Neural-network predictions for possibly hypothetical materials (not simulated directly):

Calculations on monoclinic BaPdO(AsO<sub>4</sub>) (C2/c, #15) with ML-r2SCAN yield a hole mass of 1.40 m_e.